# Approximate values from a learned model for real and hypothetical materials

MgNi2O3 [Immm]; ML-r2SCAN+U; heat of formation: -1.86 eV/atom